Neural-network predictions (not simulated directly)

Calculations on amorphous SiO2/HfO2 with an oxide layer of Ac, at 3.6×10¹⁴ cations/cm² with ML-r²SCAN (remark: a learned potential made the glass; this method failed a lab check; the HfO2 is largely crystalline) yield a threshold shift of -0.599 V.
With ML-r²SCAN, we obtain for Cs3Ag(PO4)2 in C2/m a static dielectric constant of 8.3.
With an ML model of the study of adsorption in HSE06 (starting from r2SCAN's structures), we obtain for a Ho2Ir2Ge(001) slab in P4mm an adsorption energy of O by HSE06 of -1.40 eV.
With ML-r²SCAN, we obtain for Sr3In2Ag2 in Immm a plasma frequency of 3.37 eV.
Calculations on MgSi9C9 in P3m1 (temperature: 300) with ML-r²SCAN yield a mean lattice thermal conductivity with one isotope of each element at 300 K by the Boltzmann equation in r2SCAN of 131 W/(m K).
Calculations on the interface of ZnCdSe (18.75% Zn) with MgS on a (001) InSb substrate with ML-HSE06 + SOC (remark: this method failed a lab check) yield a hole barrier from the first layer into the second of 1.06 eV.
With ML-GW (G0W0@r2SCAN), we obtain for K2Rb3BaNp3O12 in Amm2 an estimated band gap of 2.53 eV.
Calculations on B3GaSb4 in P-43m with ML-r2SCAN+rVV10 yield a mean linear thermal expansion at 300 K of 5.4 ppm/K.
With ML-r2SCAN+rVV10, we obtain for Pb(001) deposited on YOF(0001) (remark: this method failed a lab check) a work of separation of 0.28 J/m².
Calculations on the NaCl(100) (Fm-3m)/Cu2O(110) (Pn-3m) heterojunction with ML-r2SCAN+rVV10 with HSE06 band edges yield a valence offset (film less substrate) of -3.37 eV.
Calculations on LaTlCrF6 in C2 with ML-r2SCAN+U and HSE06 yield an electronic permittivity of 2.49.
Calculations on an O_S center in YCuSc4S8 in R3m (in the growth limit that most favours this defect) with ML-r2SCAN+rVV10 with HSE06 band edges (remark: further charges may be stable) yield a formation energy with Fermi level in mid gap of 0.91 eV.
With ML-r2SCAN+rVV10, we obtain for PbN2Br2 in C2/m a hole mass of 2.10 m_e.
With ML-r²SCAN, we obtain for Mn3Pd4Sn in Im-3m a bulk modulus of 140 GPa.
With ML-r2SCAN+rVV10 with HSE06 band edges, we obtain for the FeAs2(010) (Pnnm)/CaS(100) (Fm-3m) heterojunction a valence offset (film less substrate) of 0.33 eV.
With ML-r2SCAN on a learned potential's paths, we obtain for O diffusing interstitially in Ga3ScO6 in R-3 (ion charge: -2, path: the easiest) a migration barrier of 0.84 eV.
With ML-r²SCAN, we obtain for K2ZnO2 in I4/mmm a mean linear thermal expansion at 300 K of 23.0 ppm/K.
With ML-PBEsol, we obtain for Rh2MnP in I4/mmm a phonon-limited resistivity at 300 K of 24.2 μΩ cm.
With ML-r2SCAN with HSE06 band edges, we obtain for TaGe2 on top of diamond(110) (remark: this method failed a lab check) an electron barrier of 4.29 eV.
Calculations on Al(001) deposited on TiSi(210) with ML-r2SCAN+rVV10 (remark: this method failed a lab check) yield a work of separation of 2.26 J/m².
With ML-r2SCAN+rVV10 with HSE06 band edges, we obtain for the WS2(0001) (P63/mmc)/RuSe2(100) (Pa-3) heterojunction a valence offset (film less substrate) of 0.42 eV.
With ML-r2SCAN with HSE06 band edges, we obtain for interstitial Al in GaAl2As3 in Cc (remark: further charges may be stable) a transition level above valence band (+1/0) of 2.03 eV.
Calculations on NbN(10-10) (P-6m2) on top of Si3N4(10-10) (P63/m) with ML-r2SCAN+rVV10 (remark: this method failed a lab check) yield a work of separation of 1.88 J/m².
With ML-r2SCAN+rVV10, we obtain for the (10-2) surface of NaTiPo2 in P21/m a work function of 3.77 eV.